Surrogate-model predictions for materials that may not exist (not calculations)

Calculations on La migration by the vacancy mechanism in La2Se3O12 [C2/c] (charge: 3, path: the easiest) with ML-HSE06 on a learned potential's paths yield a migration barrier of 1.86 eV.
With ML-hybrid DFT (HSE06), we obtain for the (0001) surface of CsClF6 [R-3m] (from the bulk band edges) an ionization energy of 8.56 eV.
Calculations on tetragonal Ca₃Co₂Ga [P4/mmm] with ML-DFT (r2SCAN) yield a plasma frequency of 3.46 eV.
With ML-r²SCAN+rVV10, we obtain for Sr2LiCoSe2S2 [P-1] (at 300 K) an isotopically pure lattice thermal conductivity of 1.93 W/(m K).